Compound  Space group  System  Functional  Remark  Result
ML SnSe<sub>2</sub>/HfTe<sub>2</sub>  -  -  ML-r²SCAN+rVV10  -  W<sub>ad</sub> (unrelaxed) 0.2 J/m^2
junction between β-(Al<sub>0.75</sub>In<sub>0.25</sub>)<sub>2</sub>O<sub>3</sub> and β-Al<sub>0.25</sub>In<sub>0.25</sub>Ga<sub>1.5</sub>O<sub>3</sub>, strained to β-Ga<sub>2</sub>O<sub>3</sub> (001)  -  -  an ML model of a dielectric-dependent hybrid+SOC  this method failed a lab check  VBM of β-Al<sub>1.5</sub>In<sub>0.5</sub>O<sub>3</sub> relative to β-Al<sub>0.25</sub>In<sub>0.25</sub>Ga<sub>1.5</sub>O<sub>3</sub> -0.3 eV
junction between K<sub>0.5</sub>Ag<sub>0.5</sub>SbO<sub>3</sub> and Sr<sub>0.5</sub>Pb<sub>0.5</sub>HfO<sub>3</sub>, strained to SrZr<sub>0.5</sub>Hf<sub>0.5</sub>O<sub>3</sub> (001)  -  -  an ML model of a dielectric-dependent hybrid+SOC  this method failed a lab check  CBM of Sr<sub>0.5</sub>Pb<sub>0.5</sub>HfO<sub>3</sub> relative to K<sub>0.5</sub>Ag<sub>0.5</sub>SbO<sub>3</sub> 3.5 eV
amorphous Ge<sub>12</sub>Se<sub>88</sub>  -  -  an ML model of a learned potential  -  density (d) 4.0 g/cm³
orthorhombic CaCu<sub>2</sub>ZrO<sub>4</sub>  Pbcm  -  ML-r2SCAN  -  conduction-band effective mass 1.0 m_e
AgNbO3/LaScO3 on LaAl0.5Ga0.5O3(001)  -  -  an ML model of a dielectric-dependent hybrid+SOC  this method failed a lab check  CBM of LaScO<sub>3</sub> relative to AgNbO<sub>3</sub> 3.2 eV
tetragonal TiV<sub>2</sub>Al  I4/mmm  (001) face  ML-r2SCAN  -  vacuum work function 3.9 eV
rhombohedral Ca<sub>4</sub>AgIr<sub>3</sub>Pt<sub>3</sub>O  R-3m  -  ML-r2SCAN  -  modulus of elasticity in shear 57 GPa
monoclinic Ba<sub>2</sub>Ga<sub>2</sub>O<sub>5</sub>  P2<sub>1</sub>/c  (11-1) face  ML-r2SCAN  -  surface formation energy 0.8 J/m^2
junction between InAlAs (6.25% In) and AlP, strained to GaAs (110)  -  -  ML-HSE06+SOC  this method failed a lab check  CBM of AlP relative to In<sub>0.0625</sub>Al<sub>0.9375</sub>As -0.3 eV
orthorhombic Ba<sub>2</sub>YInTe<sub>5</sub>  Cmc2<sub>1</sub>  -  ML-r2SCAN  -  modulus of elasticity in shear 16 GPa
triclinic BaEu<sub>2</sub>PdO<sub>5</sub>  P1  neutral missing oxygen atom, O-rich  ML-r2SCAN  -  formation enthalpy 2.5 eV
amorphous Al<sub>2</sub>O<sub>3</sub> with an Au<sub>3</sub>V metal gate  -  -  ML-r2SCAN  a learned potential made the glass; this method failed a lab check  EWF 4.6 eV
amorphous Ti58Nb22Si20 oxide  -  -  ML-r2SCAN  a learned potential made the glass  dielectric constant κ (static) 19
hexagonal GeNb<sub>3</sub>S<sub>6</sub>  P6<sub>3</sub>/mcm  sulfur vacancy diffusion, path: the easiest  ML-r²SCAN on a learned potential's paths  -  diffusion barrier 1.7 eV
orthorhombic Sc<sub>10</sub>Al<sub>3</sub>Co<sub>2</sub>Ir<sub>6</sub>Pd<sub>4</sub>  Pmm2  -  ML-r2SCAN  -  electrical resistivity at 300 K 23 μΩ-cm
tetragonal BaCuRhF<sub>6</sub>  P4<sub>2</sub>nm  -  ML-r2SCAN  -  effective mass (holes) 17 m_e
Ba0.5Pb0.5Hf0.25Sn0.75O3/Sr0.5Pb0.5ZrO3 on LaAlO3(001)  -  -  an ML model of a dielectric-dependent hybrid+SOC  this method failed a lab check  VBM of Ba<sub>0.5</sub>Pb<sub>0.5</sub>Hf<sub>0.25</sub>Sn<sub>0.75</sub>O<sub>3</sub> relative to Sr<sub>0.5</sub>Pb<sub>0.5</sub>ZrO<sub>3</sub> -0.7 eV
amorphous As<sub>42</sub>Si<sub>6</sub>Te<sub>52</sub>  -  -  ML-r²SCAN+rVV10  a learned potential made the glass  formation energy per atom 0.1 eV atom⁻¹
AlW(PO4)3  R-3  -  ML-HSE06  -  predicted band gap 3.9 eV
SbYO2F2  Amm2  -  ML-r2SCAN  -  clamped-ion permittivity ε<sub>∞</sub> computed with the r2SCAN functional 3.7
tetragonal AgCd<sub>2</sub>InSe<sub>4</sub>  I-42m  missing indium atom  ML-HSE06  further charges may be stable  acceptor ionization energy (-/0) 0.7 eV
InAsS4  I222  (001) surface, from the bulk band edges  ML-r²SCAN+rVV10  -  IP 6.5 eV
cubic K<sub>3</sub>AsS<sub>3</sub>  P2<sub>1</sub>3  -  ML-r²SCAN+rVV10  -  E<sub>f</sub> -1.1 eV atom⁻¹